Estimates for ideal, clean interfaces

Compound & Functional & Remark & Interfacial work of separation [J/m²] \\
\hline
Pm$\bar{3}$m LaSn$_{3}$(100)/I4/mmm NbGa$_{3}$(101) interface & ML-r2SCAN+rVV10 & - & 2.2 \\
I4/mmm CaO$_{2}$(001)/P312 SrGeTeO$_{6}$(11$\bar{2}$0) interface & ML-r2SCAN+rVV10 & - & 0.7 \\
I4/m Zr$_{5}$Te$_{4}$(100)/Immm Li$_{2}$PdO$_{2}$(001) interface & ML-r2SCAN+rVV10 & this method failed a lab check: work of separation & 0.6 \\
Cmcm InBr(010)/Fm$\bar{3}$m PbS(110) interface & ML-r2SCAN+rVV10 & - & 0.4 \\
Pm$\bar{3}$m TmAu(100)/I4$_{1}$/amd Mo$_{2}$N(101) interface & ML-r2SCAN+rVV10 & - & 3.6 \\
R3m NiS(02$\bar{2}$1)/Fm$\bar{3}$m TmN(100) interface & ML-r2SCAN+rVV10 & this method failed a lab check: work of separation & 1.4 \\
P6$_{3}$/mmc Mg(10$\bar{1}$0)/P6$_{3}$/mmc Ta$_{3}$AlC$_{2}$(0001) interface & ML-r2SCAN+rVV10 & - & 3.3 \\
Ccce AuSn$_{4}$(010)/Immm Na$_{2}$PtO$_{2}$(001) interface & ML-r2SCAN+rVV10 & this method failed a lab check: work of separation & 0.5 \\
C2/m TaSb$_{2}$(10$\bar{1}$)/Fm$\bar{3}$m Pt(111) interface & ML-r2SCAN+rVV10 & - & 2.5 \\
Hf(0001) on LiTaO3(10−10) (lithium niobate structure) & ML-r2SCAN+rVV10 & this method failed a lab check: a work of adhesion's change between two substrates & 2.7 \\
I4/mcm Ta$_{2}$Si(101)/I4/mmm Pt$_{2}$Si(100) interface & ML-r2SCAN+rVV10 & - & 4 \\
I4/mmm MoSi$_{2}$(110)/I4/mmm La$_{2}$BiO$_{2}$(103) interface & ML-r2SCAN+rVV10 & - & 1.6 \\
P6/mmm MgB2(10-11) on R-3m Ca2PI(0001) & ML-r2SCAN+rVV10 & this method failed a lab check: work of separation & 0.3 \\
Pnma SrH2(001) on I4/mcm SrS2(100) & ML-r2SCAN+rVV10 & - & 1.1 \\
P-3m1 Ni2In3(01-11) on I4/mmm Na4OI2(001) & ML-r2SCAN+rVV10 & this method failed a lab check: work of separation & 0.3 \\
I4/mcm Ta$_{2}$B(101)/Pm$\bar{3}$m MgAu(110) interface & ML-r2SCAN+rVV10 & - & 2.8 \\
Fm$\bar{3}$m Ag(110)/P6$_{4}$22 TaSi$_{2}$(0001) interface & ML-r2SCAN+rVV10 & - & 2.3 \\
I$\bar{4}$3d Cu$_{15}$Si$_{4}$(110)/Pm$\bar{3}$m MgAu(110) interface & ML-r2SCAN+rVV10 & - & 2.5 \\
P63/mmc K3Sb(10-10) on R3m Sb2TeSe2(0001) & ML-r2SCAN+rVV10 & - & 0.3 \\
P$\bar{3}$m1 Ac$_{2}$O$_{3}$(0001)/Fd$\bar{3}$m Ge(111) interface & ML-r2SCAN+rVV10 & - & 1.1 \\
P63/mmc Be(0001) on Cmcm Pd3S(001) & ML-r2SCAN+rVV10 & - & 2.6 \\
Pm$\bar{3}$m MgAu(100)/Fddd RuAl$_{2}$(111) interface & ML-r2SCAN+rVV10 & this method failed a lab check: work of separation & 2.8 \\
P$\bar{3}$m1 Ti$_{2}$O(10$\bar{1}$0)/Cmcm ZrGe$_{2}$(001) interface & ML-r2SCAN+rVV10 & - & 3.7 \\
Fm$\bar{3}$m ErSb(100)/P6$_{3}$/mmc AuSn(0001) interface & ML-r2SCAN+rVV10 & - & 1.5 \\
P6$_{3}$/mmc YSF(10$\bar{1}$0)/Fm$\bar{3}$m RbH(100) interface & ML-r2SCAN+rVV10 & - & 0.4 \\
P6$_{3}$/mmc Hf(10$\bar{1}$1)/Fd$\bar{3}$m SrPd$_{2}$(110) interface & ML-r2SCAN+rVV10 & - & 3.5 \\
Ca(001)–orthorhombic perovskite-type LaGaO$_{3}$(010) interface & ML-r2SCAN+rVV10 & this method failed a lab check: a work of adhesion's change between two substrates & 3.4 \\
P$\bar{3}$m1 CaZn$_{2}$P$_{2}$(0001)/P$\bar{3}$m1 Pr$_{2}$O$_{3}$(0001) interface & ML-r2SCAN+rVV10 & - & 1.6 \\
Pm$\bar{3}$n Mo$_{3}$Ga(111)/P$\bar{3}$m1 Pd$_{3}$P$_{2}$S$_{8}$(0001) interface & ML-r2SCAN+rVV10 & this method failed a lab check: work of separation & 3 \\
Fm$\bar{3}$m Co$_{2}$MnGa(110)/Pnma Pt$_{2}$Ge$_{3}$(001) interface & ML-r2SCAN+rVV10 & - & 2.8 \\
P63mc AlN(11-20) on Pnma Sr2Si(100) & ML-r2SCAN+rVV10 & - & 0.9 \\
Cd(0001) on TaN-ended TaN(0001) (ε-TaN structure) & ML-r2SCAN+rVV10 & this method has passed no lab check, and failed one on pairs that react & 1.2 \\